Machine-learning estimates for known or invented materials

crystal  symmetry  theory  incompressibility [GPa]
Mg5SnSe2  I4/mmm  ML-DFT (r2SCAN)  44
La₂Mg₂Zn₆Au  Cmcm  ML-DFT (r2SCAN)  67
SrZnS₂  Pca2₁  ML-DFT (r2SCAN)  51
Mg2MnCr2VO8  Pc  ML-r²SCAN+U  183
MgBe₂CdTe₂Se₂  P2₁2₁2₁  ML-r²SCAN+rVV10  55
RbK2NaH4  Cmcm  ML-DFT (r2SCAN)  15
Sr₂YTaO₆  P2₁/c  ML-DFT (r2SCAN)  150
AuScHf₂O₂  P6₃/mmc  ML-DFT (LDA)  191